Estimated by a model fitted to DFT

With ML-r2SCAN+rVV10, we obtain for Pm-3n Mo3Ge(100) on Fm-3m Li2Te(110) (remark: this method failed a lab check: work of separation) a work of separation per unit area of 1 J m-2.
Calculations on Ru(0001) deposited on N-terminated Ta2N(11−21) (ε-Fe2N structure) with ML-r2SCAN+rVV10 (remark: this method has passed no lab check, and failed one on pairs that react) yield an interface separation energy of 3.7 J m-2.
Calculations on Co2MnSn(100) [Fm-3m]/RbDyO2(0001) [R-3m] with ML-r2SCAN+rVV10 (remark: this method failed a lab check: work of separation) yield a work of separation per unit area of 0.5 J m-2.
Calculations on Ca3SnO(110) [Pm-3m]/BaZnF4(010) [Cmc21] with ML-r2SCAN+rVV10 yield a work of separation per unit area of 0.7 J m-2.
With ML-r2SCAN+rVV10, we obtain for P63/mmc Ru(10-11) on Im-3m Fe(111) a work of separation per unit area of 4.5 J m-2.
With ML-r2SCAN+rVV10, we obtain for Ta3B2(111) [P4/mbm]/PdGe(101) [Pnma] a work of separation per unit area of 3.5 J m-2.
With ML-r2SCAN+rVV10, we obtain for ScGe(010) [Cmcm]/GaP(110) [F-43m] (remark: this method failed a lab check: work of separation) a work of separation per unit area of 1.4 J m-2.
With ML-r2SCAN+rVV10, we obtain for Na(110) deposited on WSi2(001) (molybdenum disilicide structure) (remark: this method has passed no lab check, and failed one on pairs that react) an interface separation energy of 1.5 J m-2.